Rh(Hg) alloy at 500 K
functional: ML-DFT (r2SCAN)
free energy change per solute atom on segregation from the bulk to grain boundaries: -0.73 eV

single-layer MoSe2/Cu (111) interface
functional: ML-r²SCAN+rVV10 with HSE06 band edges
remark: this method failed a lab check
Schottky barrier Φ_n: 0.60 eV

InGaAs (12.5% In)/GaAsSb (18.75% Sb) heterojunction, coherently strained to (001)-oriented GaAs
functional: ML-HSE06 with spin–orbit coupling
remark: this method failed a lab check
valence band offset of In0.125Ga0.875As with respect to GaAs0.8125Sb0.1875: -0.24 eV

amorphous HfSiO4 with an AlOs overlayer
functional: ML-DFT (r2SCAN)
remark: a learned potential made the glass
unrelaxed work of separation: 1.41 J m⁻²

Sb3Ru on amorphous Al2O3
functional: ML-DFT (r2SCAN)
remark: a learned potential made the glass
unrelaxed work of separation: 0.16 J m⁻²

In0.8125Ga0.1875As0.6875P0.3125/AlAs heterojunction, coherently strained to (001)-oriented GaAs
functional: ML-HSE06 with spin–orbit coupling
remark: this method failed a lab check
valence band offset of In0.8125Ga0.1875As0.6875P0.3125 with respect to AlAs: 0.67 eV

Zr2Ni (101) on Sb2Te (0001)
functional: ML-r²SCAN+rVV10
remark: this method failed a lab check
work of separation: 2.50 J m⁻²

MgHfTa2C4 (Pmma), (201) surface
functional: ML-DFT (r2SCAN)
surface energy σ: 1.64 J m⁻²

YSb4Te2 (R-3m)
functional: ML-DFT (r2SCAN)
elastic shear modulus: 13.1 GPa

La4Zn7Sb10Pt2W4 (P6/mmm)
functional: ML-DFT (r2SCAN)
formation energy per atom: -0.41 eV per atom

Nd4N2Te3 (Pnma)
functional: ML-hybrid DFT (HSE06)
remark: 4f levels left out
predicted band gap E_g: 1.56 eV

In0.5Ga0.5P/Al0.8125Ga0.1875As on GaAs(001)
functional: ML-HSE06 with spin–orbit coupling
remark: this method failed a lab check
valence band offset of In0.5Ga0.5P with respect to Al0.8125Ga0.1875As: -0.02 eV

RbK2TbV2S8 (P-3m1)
functional: ML-DFT (r2SCAN)
ion-clamped dielectric constant: 4.84

nickel metasilicate (Pm-3m), Si interstitial (Si_i)
functional: ML-r²SCAN with HSE06 band edges
remark: further charges may be stable
transition level ε(0/1+) measured from the VBM: 3.82 eV

Li2HgGeH8 (I-4)
functional: ML-DFT (r2SCAN)
CBM effective mass: 0.46 mₑ

NiSb/Si (001) Schottky junction
functional: ML-DFT (r2SCAN)
γ_int: 0.69 J m⁻²

Sc9W4S (scandium tungsten sulfide) (P6_3/mmc), neutral S monovacancy (V_S), S-rich conditions
functional: ML-DFT (r2SCAN)
formation energy E_f: 4.54 eV

indium phosphide(30-31) (P-6m2)
functional: ML-DFT-PBEsol
surface energy σ: 0.80 J m⁻²

BaCu2(SeO3)2Cl2 (P2_1)
functional: ML-DFT (r2SCAN)
CBM effective mass: 6.6 mₑ

AgNa3Ca2Si2S8 (P2), temperature: 300
functional: ML-DFT (r2SCAN)
average lattice thermal conductivity κ_L at 300 K without isotope scattering (Boltzmann transport equation, r2SCAN): 0.58 W m⁻¹ K⁻¹

Y10Mg5Ga3Si6 (yttrium magnesium gallium silicide) (P-3m1)
functional: ML-DFT (r2SCAN)
formation energy per atom: -0.63 eV per atom

intermetallic HfTiPdCu (P4mm)
functional: ML-DFT (r2SCAN)
unscreened plasma frequency: 3.94 eV

Ca5Bi2O2 (calcium bismuth oxide) (P4/mmm)
functional: ML-r²SCAN+rVV10
predicted band gap E_g: 0.88 eV

BaSrDyWO6 (C2)
functional: ML-r²SCAN+U
remark: without LO-TO splitting
highest phonon wavenumber at q = 0 (without LO–TO splitting): 822 1/cm

CaGd2O4 (calcium gadolinium oxide) (Pnma), Gd/Ca site exchange, charge: 0
functional: ML-DFT (r2SCAN)
energy cost of swapping two nearby atoms: 0.39 eV

amorphous Sn–In–Zn–Ga–O (16.1 at.% Sn, 11.9 at.% In, 7.3 at.% Zn, 3.1 at.% Ga and 61.8 at.% O)
functional: ML-r²SCAN+rVV10
remark: a learned potential made the glass
elastic modulus (E): 116 GPa

Ba2Cu2Cd2S5 (barium copper cadmium sulfide) (C2/m)
functional: ML-DFT (r2SCAN)
optical dielectric constant calculated with r2SCAN: 6.25

C2/m NbSb2(10-1) on Fm-3m GeTe(100)
functional: ML-r²SCAN+rVV10
remark: this method failed a lab check
work of separation: 0.53 J m⁻²

single-layer antimonene/Ir (100) interface
functional: ML-r²SCAN+rVV10 with HSE06 band edges
remark: this method failed a lab check
Schottky barrier Φ_n: 1.00 eV

Al0.4375Ga0.5625As/In0.125Ga0.875P on GaAs(001)
functional: ML-HSE06 with spin–orbit coupling
remark: this method failed a lab check
conduction band offset of In0.125Ga0.875P with respect to Al0.4375Ga0.5625As: -0.23 eV

Ga7In9SiAs15 (R3m)
functional: ML-DFT (r2SCAN)
B_0: 62 GPa

SrTiO3/Ba0.5Sr0.5ZrO3 heterojunction, coherently strained to (001)-oriented NaSbO3
functional: an ML model of a dielectric-dependent hybrid with spin–orbit coupling
remark: this method failed a lab check
conduction band offset of Ba0.5Sr0.5ZrO3 with respect to SrTiO3: 1.36 eV